Surrogate-model predictions for materials that may not exist (not calculations)

ML-r2SCAN meta-GGA gives Hf4Nb5Sn (P4/mmm) a hyperbolic bandwidth of 0.000 eV. ML-r2SCAN meta-GGA gives Au4 Mg5 Sn1 (I4/mmm) a hyperbolic bandwidth of 0.000 eV. ML-r2SCAN meta-GGA predicts that Ag1 Cu2 Mg3 Y3 (P-62m) has a hyperbolic bandwidth of 0.000 eV. ML-r2SCAN meta-GGA gives Ca2 Hf1 Re1 Ti1 (P4/mmm) a hyperbolic bandwidth of 0.000 eV. ML-r2SCAN meta-GGA gives ThMnPtC2 (I-4m2) a hyperbolic bandwidth of 0.000 eV. ML-r2SCAN meta-GGA gives Ta5MgRh2 (I4/mcm) a hyperbolic bandwidth of 0.000 eV. ML-r2SCAN meta-GGA gives Cu2 Nb1 Zn3 (P4/mmm) a hyperbolic bandwidth of 0.000 eV. ML-r2SCAN meta-GGA predicts that As2 Ho1 Ni2 (C2/c) has a hyperbolic bandwidth of 0.000 eV.